# A fitted model's guesses for possibly hypothetical materials (not calculations)

[ML-HSE06] InScSe3 (indium scandium selenide) [#62], (001) facet, from the bulk band edges: E_vac − E_VBM = 6.4 eV
[ML-HSE06] CsRbY2Se4 (cesium rubidium yttrium selenide) [#187], (10-11) facet, from the bulk band edges: E_vac − E_VBM = 4.6 eV
[ML-r2SCAN] MgO3Si (061) [#15], from the bulk band edges: E_vac − E_VBM = 7.8 eV
[ML-HSE06] C3H4KV3OS3 (10-1) [#2], from the bulk band edges: E_vac − E_VBM = 5.0 eV